Task: estimate the ML-r2SCAN+rVV10 result for Sn3InMnTe3S2 in Cmcm.
Answer: cohesive energy with spin-orbit coupling 3.24 eV/atom

Q: What does ML-r2SCAN+rVV10 give for Bi3AgO5 in C2/m?
A: The cohesive energy with spin-orbit coupling is 3.54 eV/atom.

Task: estimate the ML-r2SCAN result for Cu8GaAl in P3m1.
Answer: cohesive energy with spin-orbit coupling 3.87 eV/atom

Task: estimate the ML-r2SCAN result for Sc2FeRe2 in Fd-3m.
Answer: cohesive energy with spin-orbit coupling 5.75 eV/atom

Q: What does ML-r2SCAN give for Zn2YTaO6 in Fm-3m?
A: The cohesive energy with spin-orbit coupling is 5.78 eV/atom.

Q: What does ML-r2SCAN+rVV10 give for C10H8I4O6Pb in C2/c?
A: The cohesive energy with spin-orbit coupling is 4.56 eV/atom.

Task: estimate the ML-r2SCAN result for Al3CuSc3 in Imm2.
Answer: cohesive energy with spin-orbit coupling 4.23 eV/atom

Task: estimate the ML-r2SCAN result for Au10RhPd8Ir in C2/m.
Answer: cohesive energy with spin-orbit coupling 4.05 eV/atom

Task: estimate the ML-r2SCAN result for Sc4AuPSe2 in P1.
Answer: cohesive energy with spin-orbit coupling 4.99 eV/atom

Task: estimate the ML-r2SCAN+rVV10 result for Ag16Cd8S7Cl16O in P3m1.
Answer: cohesive energy with spin-orbit coupling 2.87 eV/atom

Q: What does ML-r2SCAN give for La3SrO7 in Pnma?
A: The cohesive energy with spin-orbit coupling is 6.01 eV/atom.

Task: estimate the ML-r2SCAN result for Au2Pd2Ba3Si4 in Immm.
Answer: cohesive energy with spin-orbit coupling 4.35 eV/atom

Q: What does ML-r2SCAN give for Sr2GaSi2 in C2/m?
A: The cohesive energy with spin-orbit coupling is 3.65 eV/atom.

Task: estimate the ML-r2SCAN result for Pd5IrMn2 in Pbam.
Answer: cohesive energy with spin-orbit coupling 4.45 eV/atom

Q: What does ML-r2SCAN give for AlRe3Mo10 in P4/mmm?
A: The cohesive energy with spin-orbit coupling is 5.88 eV/atom.

Q: What does ML-r2SCAN+rVV10 give for C9H6IPO in P2_1/c?
A: The cohesive energy with spin-orbit coupling is 5.11 eV/atom.

Q: What does ML-r2SCAN give for Au2MnZr in F-43m?
A: The cohesive energy with spin-orbit coupling is 4.49 eV/atom.

Q: What does ML-r2SCAN give for CoCaSr in P4_2/mnm?
A: The cohesive energy with spin-orbit coupling is 2.76 eV/atom.

Q: What does ML-r2SCAN give for RuBr2Cl2 in P2_12_12_1?
A: The cohesive energy with spin-orbit coupling is 2.86 eV/atom.

Task: estimate the ML-r2SCAN result for GaMo3C2 in Pmc2_1.
Answer: cohesive energy with spin-orbit coupling 5.91 eV/atom

Q: What does ML-r2SCAN give for SnAgHf4C2 in P-6m2?
A: The cohesive energy with spin-orbit coupling is 6.39 eV/atom.

Q: What does ML-r2SCAN give for Ag5PS4Te in P4/nmm?
A: The cohesive energy with spin-orbit coupling is 3.06 eV/atom.

Q: What does ML-r2SCAN give for Y11Zn3SiBi6Pt3 in P1?
A: The cohesive energy with spin-orbit coupling is 4.29 eV/atom.

Task: estimate the ML-r2SCAN result for NiTiTa4Te10 in Cmmm.
Answer: cohesive energy with spin-orbit coupling 4.20 eV/atom

Q: What does ML-r2SCAN give for PtCoThNd2 in P-6m2?
A: The cohesive energy with spin-orbit coupling is 5.12 eV/atom.

Q: What does ML-r2SCAN+rVV10 give for RbYSe2 in C2?
A: The cohesive energy with spin-orbit coupling is 4.55 eV/atom.

Task: estimate the ML-r2SCAN+rVV10 result for Ag2GeTe3 in Imm2.
Answer: cohesive energy with spin-orbit coupling 2.86 eV/atom

Task: estimate the ML-r2SCAN result for SnNi4Al7La5Ca5 in I4/mcm.
Answer: cohesive energy with spin-orbit coupling 3.91 eV/atom

Task: estimate the ML-r2SCAN+rVV10 result for HgRbICl2 in Cmcm.
Answer: cohesive energy with spin-orbit coupling 2.33 eV/atom

Q: What does ML-r2SCAN give for PdIr3Co4Mg16 in C2/m?
A: The cohesive energy with spin-orbit coupling is 3.04 eV/atom.

Task: estimate the ML-r2SCAN result for Sn4Zr3Y2 in P2_1/c.
Answer: cohesive energy with spin-orbit coupling 4.89 eV/atom

Task: estimate the ML-r2SCAN+rVV10 result for Ag2Cu3Pr2Ge2Sb9 in I-4m2.
Answer: cohesive energy with spin-orbit coupling 3.59 eV/atom